Learned estimates of DFT results for known or invented materials (not simulated directly):

formula, space group, theory, result
Ra14Sr7Hg3O24, "P-4, tetragonal", "ML-r²SCAN+rVV10, averaged at 300 K", direction-averaged hole mass 2.5 m_e
Al14H8Cu2P14, "P21/c, monoclinic", ML-r²SCAN+rVV10, hole effective mass m_h* 1.6 m_e
KLiTcBr6, "P-31c, trigonal", ML-r²SCAN+rVV10, hole effective mass m_h* 8 m_e
Na4Fe2SbO7, "Cm, monoclinic", ML-r²SCAN+U, hole effective mass m_h* 15 m_e
BaV3Cu3Se3S4, "P1, triclinic", ML-r²SCAN, hole effective mass m_h* 3.2 m_e
KBSe2, "C2/m, monoclinic", ML-r²SCAN+rVV10, hole effective mass m_h* 0.9 m_e
CoScO3, "Cmcm, orthorhombic", ML-r²SCAN+U, hole effective mass m_h* 3.2 m_e
Bi2ZrO5, "Pnma, orthorhombic", ML-r²SCAN+rVV10, hole effective mass m_h* 1.2 m_e